Estimated by a model fitted to DFT

At the ML-predicted HSE06 level, the Y_Zr-Li_i pair in m-ZrO2 shows a defect-pair binding energy for Y_Zr(-1) + Li_i(+1) → Y_Zr–Li_i(0) of 0.29 eV. According to estimated HSE06, Al replacing a Hf atom paired with a Cd_Hf substitution in monoclinic HfO2 has a charge-conserving binding energy for Al_Hf(-1) + Cd_Hf(-2) → Al_Hf–Cd_Hf(-3) of -0.1 eV. At the ML-HSE06 level, C on N's site next to interstitial F in wurtzite GaN (remark: shallow levels aren't counted) shows a ε(+4/+2) above the valence band maximum of 0.36 eV. According to surrogate HSE06, yttrium replacing a silicon atom beside oxygen substituting for silicon in diamond cubic Si has an association energy for O_Si(+1) + Y_Si(-1) → O_Si–Y_Si(0) of 2.56 eV. At the ML-predicted HSE06 level, I migration by the interstitial mechanism in Ga2O3 (C2/m) (β-phase, charge -1) shows a diffusion barrier of 0.81 eV. According to ML-predicted HSE06, the Ge_Si-P_Si complex in 3C-SiC has a binding energy (positive if they attract) (between neutral defects) of -0.01 eV. At the ML-estimated HSE06 level, the Ag_C-O_C complex in C (Fd-3m) shows a defect-pair binding energy for Ag_C(-3) + O_C(0) → Ag_C–O_C(-3) of 4.73 eV. According to ML-HSE06, a nearest-neighbor pair of a H_i interstitial and an Y atom occupying an Al site in α-Al2O3 (R-3c) (remark: shallow levels aren't counted) has a +1/-1 level, VBM-referenced of 5.42 eV. At the ML-HSE06 level, I on N's site next to Zr on Al's site in wurtzite AlN (P63mc) shows a binding energy, neutral complex from neutral partners of 1.22 eV. According to ML-estimated HSE06, As on N's site next to Li on Si's site in β-Si3N4 (remark: shallow levels aren't counted) has a ε(0/-1) − E_V of 2.07 eV. At the estimated HSE06 level, one H atom in an interstitial position adjacent to Cr substituting for Ge in SiGe, ordered as zinc blende (the real alloy is random) shows a binding energy (positive if they attract) (Fermi level at the conduction band's bottom) of 0.49 eV. According to estimated HSE06, interstitial Al in charge state -1 in BN (zinc-blende) has a diffusion barrier of 2.6 eV. At the estimated HSE06 level, the 1NN complex of the Y_Zr substitutional defect with a vacant Hf site in HfZrO4 (Pc) (an ordered alloy) shows a binding energy, neutral complex from neutral partners of 0.95 eV. At the ML-estimated HSE06 level, lutetium at an aluminum site paired with a zirconium atom occupying a lanthanum site in rhombohedral LaAlO3 (remark: shallow levels aren't counted) shows a transition level above valence band (+2/+1) of 0.27 eV. At the ML-estimated HSE06 level, the 1NN complex of the Co interstitial with the O monovacancy in rutile TiO2 (P42/mnm) shows a neutral-state association energy of 0.56 eV. According to ML-predicted HSE06, the Y vacancy next to a Na atom at an interstitial site in cubic Y2O3 (Ia-3) (remark: shallow levels aren't counted) has a charge transition level (+1/-2) below the conduction band minimum of 4.22 eV.